{"compound": "Sc16AlCrAg4", "space_group": "P1, #1", "method": "ML-PBEsol", "predicted band gap [eV]": 0.00}